Estimates, from a fitted model

For each compound: ML-estimated volume per atom V₀ [Å³ per atom]; ML-estimated compression modulus [GPa]; ML-estimated enthalpy of formation [eV/at.]
Tl5Co2S5 (I4mm) 24.6 26 -0.41
ErCu3Bi2ClO8 14.17 80 -1.5
H5W4C8Br2O2F 14.26 22 -0.36
rubidium calcium trichloride 30.3 24 -2.6
Ce6P17Pd5.4Ag0.6 19.09 100 -1.0
Si3Fe2 12.12 180 -0.34
Cs2RhF6 19.47 17 -2.4
orthorhombic GdSiIr (No. 62) 18.15 150 -1.1
GaH2 13.84 12 0.05
Lu3Sc2GaB4O15 10.73 170 -3.3
NbMoN 12.31 300 -0.8
AgCaBrO 20.6 51 -1.9
Ti3H18C5Se6S2O21 11.42 25 -1.2
Cl6Rb2V 27.2 15 -1.8
monoclinic H8WC2N1.54B0.46O3 (No. 5) 9.40 18 -0.67
Rb3FeAg4CO7 16.98 53 -1.2
CsKTe 47.5 13 -1.2
K5TlS3O3F 23.2 24 -1.6
CsTlBr3 38.8 14 -1.3
H2PtO2 9.33 72 -0.73
Ba3Al2As6O18F6 13.99 54 -2.5
Li12Mg8GeO4 13.83 51 -1.1
Ti3As 16.06 130 -0.71
Mg2ZnP2 18.97 64 -0.69